Properties predicted by machine learning for real and hypothetical materials (not simulated directly):

Compound & Symmetry & Theory & Remark & Predicted VBM–CBM gap [eV] \\
\hline
monoclinic CeSbI & C2/m & ML-HSE06 & - & 0.20 \\
orthorhombic PbS₂ (lead(IV) sulfide) & Pnn2 & ML-HSE06 & - & 1.11 \\
monoclinic CaLaO₂(O₂) & Cm & ML-HSE06 & - & 1.51 \\
rhombohedral LiCoO₂ (lithium cobalt oxide) & R3̄m & ML-HSE06 & - & 4.18 \\
Ga8H34Co4N4O18P6 & P-1 & ML-HSE06 & - & 4.40 \\
triclinic Ti₃Ge₂Pt₃Se₃O₁₆ & P1 & ML-HSE06 & - & 2.10 \\
tetragonal ZnIn₂Se₄ (zinc indium selenide) & P4̄2c & ML-HSE06 & - & 1.82 \\
hexagonal Cd₄H₁₈Ru₃Au₂ & P6₂22 & ML-HSE06 & - & 1.81 \\
orthorhombic CaTi₄V₈Pb₂Se₂₄ & Pmm2 & ML-HSE06 & - & 0.40 \\
CsK2Ga3Te3S3 & C2/c & ML-HSE06+D3 & - & 2.75 \\
trigonal Ni₂PdTe₆ & P3̄1m & ML-HSE06 & - & 0.00 \\
Tb3NiGe2 & Pnma & ML-HSE06 & 4f levels left out & 0.00 \\